Estimates, from a fitted model

As for Ca3AsP, its ML-estimated Debye temperature is 256 K. As for F4PbZn, its ML-estimated Debye temperature is 317 K.